Output of a DFT surrogate for real and hypothetical materials.

| Compound | Functional | Remark | Density [g/cm³] |
|---|---|---|---|
| a-Fe47N38Co15 | ML-r²SCAN | a learned potential made the glass | 6.56 |
| a-Te63S23Hf14 | ML-r2SCAN+rVV10 | a learned potential made the glass | 5.59 |